Machine-learning estimates, not calculations

1. Mo(110)/SrSnO3(001) interface: ML-estimated r²SCAN+rVV10 (remark: this method failed a lab check: a work of adhesion's change between two substrates) work of separation (WoS) 3.36 J/m2
2. TiN(100) [Fm-3m] deposited on PtCoO2(0001) [R-3m]: ML-estimated r²SCAN+rVV10 work of interfacial separation 3.91 J/m2
3. Pm-3n V3Si(100) on Immm Ti3B4(001): ML-estimated r²SCAN+rVV10 work of interfacial separation 3.5 J/m2
4. V3Si(100) [Pm-3n] deposited on Zr2Si(001) [I4/mcm]: ML-estimated r²SCAN+rVV10 work of interfacial separation 4.23 J/m2
5. Fm-3m Pt(110) on Fm-3m CdF2(110): ML-estimated r²SCAN+rVV10 (remark: this method failed a lab check: work of separation) work of interfacial separation 1.1 J/m2
6. NbSe2(0001) [P6_3/mmc] deposited on Na3Sb(0001) [P6_3/mmc]: ML-estimated r²SCAN+rVV10 (remark: this method failed a lab check: work of separation) work of interfacial separation 0.76 J/m2
7. K3OI(110) [Pm-3m] deposited on Mg2Si(110) [Fm-3m]: ML-estimated r²SCAN+rVV10 work of interfacial separation 0.24 J/m2
8. In(101) [I4/mmm] deposited on TbZn(110) [Pm-3m]: ML-estimated r²SCAN+rVV10 work of interfacial separation 1.83 J/m2